Formula & Space group & Method & Remark & Highest zone-center phonon [cm⁻¹] \\
\hline
tetragonal VCrMg$_6$O$_8$ & P4/mmm, no. 123 & ML-r2SCAN+U & without LO-TO splitting & 619 \\
In6Te3As2Se3 & P61 & ML-r2SCANh & without LO-TO splitting & 235 \\
rhombohedral ZnCsH$_3$ & R$\bar{3}$m, no. 166 & ML-r2SCAN meta-GGA & without LO-TO splitting & 1671 \\
rhombohedral P$_2$Se$_2$S & R$\bar{3}$m, no. 166 & ML-HSE06+D3 & without LO-TO splitting & 376 \\
triclinic NbLu$_3$O$_7$ & P1, no. 1 & ML-r2SCAN meta-GGA & without LO-TO splitting & 834 \\
monoclinic NaGe$_6$O$_2$I$_4$ & P2$_1$/c, no. 14 & ML-r2SCAN+rVV10 & without LO-TO splitting & 771 \\
monoclinic NiBi$_2$F$_8$ & C2/m, no. 12 & ML-r2SCAN+U & without LO-TO splitting & 506 \\
Sc4O7F5 & P1 & ML-r2SCAN+U & without LO-TO splitting & 1388 \\
orthorhombic Ga$_5$Al$_{10}$P$_3$C$_9$ & C222, no. 21 & ML-r2SCAN meta-GGA & without LO-TO splitting & 781 \\
rhombohedral WBi$_3$TcGd$_3$O$_{14}$ & R3, no. 146 & ML-HSE06 hybrid DFT & without LO-TO splitting & 808 \\
Ti2ZrO6 & P21/c & ML-r2SCAN meta-GGA & without LO-TO splitting & 815 \\
tetragonal TlRh$_2$Zr$_2$Li$_2$Sb & P$\bar{4}$m2, no. 115 & ML-r2SCAN meta-GGA & without LO-TO splitting & 368 \\
cubic Cd$_3$MgS$_4$ & P$\bar{4}$3m, no. 215 & ML-r2SCAN+rVV10 & without LO-TO splitting & 336 \\
orthorhombic vanadium pentoxide (V$_2$O$_5$) & Pmmn, no. 59 & ML-r2SCAN+U+rVV10 & without LO-TO splitting & 1066 \\
monoclinic Hf$_2$MgSrS$_6$ & C2/m, no. 12 & ML-r2SCAN meta-GGA & without LO-TO splitting & 351 \\
cubic IrCaBa$_2$O$_6$ & Fm$\bar{3}$m, no. 225 & ML-PBEsol+U & without LO-TO splitting & 772 \\
orthorhombic Pt$_3$Cs$_2$Se$_4$ & Fmmm, no. 69 & ML-r2SCAN+rVV10 & without LO-TO splitting & 245 \\
rhombohedral GeNbSe & R3m, no. 160 & ML-r2SCAN+rVV10 & without LO-TO splitting & 292 \\
monoclinic Ni$_2$Ti$_2$Sc$_4$O$_{11}$ & P2$_1$, no. 4 & ML-r2SCAN+U & without LO-TO splitting & 694 \\
orthorhombic SnSrO$_2$ & Pbca, no. 61 & ML-HSE06 hybrid DFT & without LO-TO splitting & 650 \\
monoclinic ScCs$_6$Sb$_3$ & P2$_1$/m, no. 11 & ML-r2SCAN meta-GGA & without LO-TO splitting & 231 \\
trigonal Be$_2$ZnN$_2$ & P$\bar{3}$m1, no. 164 & ML-r2SCAN meta-GGA & without LO-TO splitting & 812 \\
monoclinic LaTlAs$_2$Rh$_5$ & P2/m, no. 10 & ML-r2SCAN meta-GGA & without LO-TO splitting & 270 \\
tetragonal Tb$_2$Na$_6$Te$_3$Se$_3$ & I4mm, no. 107 & ML-r2SCAN meta-GGA & without LO-TO splitting & 207 \\
Tl2GaSeO4F3 & P-1 & ML-r2SCAN meta-GGA & without LO-TO splitting & 868 \\
cubic Ni$_{20}$Sn$_3$P$_6$ & Fm$\bar{3}$m, no. 225 & ML-r2SCAN meta-GGA & without LO-TO splitting & 438 \\
monoclinic La$_3$Mn$_3$O$_{11}$ & P2$_1$/c, no. 14 & ML-r2SCAN meta-GGA & without LO-TO splitting & 716 \\
Al9Cu3Te2Ir & P-3m1 & ML-r2SCAN+rVV10 & without LO-TO splitting & 404 \\
tetragonal Ni$_2$Ba$_2$O$_3$ & P4/m, no. 83 & ML-r2SCANh & without LO-TO splitting & 624 \\
triclinic ZnCaBa$_3$GeO$_3$ & P$\bar{1}$, no. 2 & ML-r2SCANh & without LO-TO splitting & 456 \\
orthorhombic SrGeSn$_2$ & Cmcm, no. 63 & ML-r2SCAN meta-GGA & without LO-TO splitting & 181 \\
rhombohedral In$_4$MnAuS$_8$ & R3m, no. 160 & ML-r2SCAN meta-GGA & without LO-TO splitting & 345 \\